# Neural-network predictions for possibly hypothetical materials

[ML-r2SCAN+rVV10] Pb(NH3)2Br2 (C2/m): electron band mass = 0.56 mₑ